Estimates, from a fitted model

# ML-estimated fundamental gap [eV]; ML-estimated bulk modulus [GPa]
S6I0.12V2.88O16 is 2.27 20.7
Zn0.7Cd0.3O is 2.67 129
Ga0.68In0.32As0.2P0.8 is 1.98 78
Bi1.46Sb0.54YO4Cl is 2.17 76
Zn0.55Ga0.45P0.6S0.4 is 2.39 79
KYbSb2S6 is 1.39 28.9
GaPdSbO6 is 2.08 199
Bi2Zr1.2Si0.8O7 is 3.59 104
NbAl0.95Ga0.05O4 is 4.57 176
Mg0.51Ni0.49SiN2 is 2.99 181
K2SnWO6 is 3.39 140
MgSnO3 (R-3) is 4.65 160
CsBaBr3 is 6.43 17.6
VPSe is 0.35 110
NdCrSe3 is 0.72 85
K0.4Tl0.6OH is 3.26 18.1
MnH6C4O4 is 3.80 22.1
Tl2Cr4Cu2SnO10 is 1.68 140
Ba2ZrAs2Cl2O6 is 4.00 44.9
Cd3La(VO4)3 is 2.96 100
Cd2.25Zn0.75BeS4 is 3.15 73
Sr2CrO5 (C2/m) is 1.80 59
Gd2Se2.4S0.6 is 1.88 71
GaHS is 3.54 21.3
Ho3IBr9Cl is 3.26 17.1
CeCuO3 is 1.84 135
CsSb4Se6 is 1.24 24.0
Ba6Ge6H12O24 is 5.35 56
BaCaSeS is 3.64 48.3
Nd3W(FO2)3 is 3.82 126
Cs2AgBiBr1.52I4.48 is 1.99 19.4
CsDyCdTe3 is 1.79 19.6